Surrogate-model predictions

tungstenite (WS$_{2}$) (P6$_{3}$/mmc), vanadium interstitial complexed with O on the S site
functional: ML-predicted HSE06
association energy for E$_{F}$ at the VBM (positive if bound): 0.13 eV

3C-GaP, In substituting for Ga with the In_Ga substitutional defect as its nearest neighbour
functional: ML-predicted HSE06
energy lowering upon pairing, In_Ga(0) + In_Ga(0) → In_Ga–In_Ga(0): 0 eV

4H-SiC (P63mc), single F atom replacing C adjacent to Bi at a site normally held by Si
functional: ML-estimated HSE06
remark: shallow levels aren't counted
+2/0 charge-state transition energy above the VBM: 1.84 eV

Si-I, H interstitial with an extra Cr atom between lattice sites as its nearest neighbour
functional: ML-HSE06
association energy for Cr_i(+1) + H_i(-1) → Cr_i–H_i(0): 1.61 eV

β-Si3N4, 1NN complex of C occupying one Si site with Ag substituting for Si
functional: estimated HSE06
binding energy with pair and constituents neutral: 1.49 eV

tetragonal rutile SnO2, Ca substituting for Sn and Si occupying one Sn site on neighbouring sites
functional: estimated HSE06
energy lowering upon pairing, Ca_Sn(+1) + Si_Sn(+1) → Ca_Sn–Si_Sn(+2): 0.96 eV

α-quartz SiO2 (P3221), Cu_i-H_i complex
functional: ML-HSE06
remark: shallow levels aren't counted
location of ε(0/-2) above the valence band edge: 7.19 eV

alpha-Al2O3 (R-3c), Se occupying one O site and a single Te atom replacing O on neighbouring sites
functional: ML-HSE06
remark: shallow levels aren't counted
energy of the +4/+3 transition above the valence band top: 0.78 eV